| Formula | Space group | System | Method | Result |
|---|---|---|---|---|
| YRh₂Zn | Fm3̄m | (110) surface plane | ML-DFT (r2SCAN) | adsorption energy of CH3 by r2SCAN 0.22 eV |
| KVO2 | C2/m | (20-1) surface | ML-DFT (r2SCAN) | adsorption energy of HCOO by r2SCAN -2.35 eV |
| BaMgPdAu | R3m | (112̄0) surface plane | ML-RPBE | adsorption energy of CO by RPBE -0.85 eV |
| UFe4Ge8 | I4/mmm | (112) surface | an ML model of the study of adsorption in HSE06+D4 (starting from r2SCAN+rVV10's structures) | adsorption energy of O by HSE06+D4 -0.80 eV |
| Ba₂NdN₂ | P3̄m1 | (101̄0) surface plane | ML-BEEF-vdW, on RPBE's structures | adsorption energy of H by BEEF-vdW -0.75 eV |
| Pr₅YTl₃IrPd | Cmcm | (130) surface plane | ML-RPBE | adsorption energy of N by RPBE -1.54 eV |
| ZrNbB₂ | Amm2 | (001) surface plane | ML-DFT (r2SCAN) | adsorption energy of H by r2SCAN -1.09 eV |
| Ta4B3 | Cm | (31-3) surface | ML-RPBE | adsorption energy of O by RPBE -2.29 eV |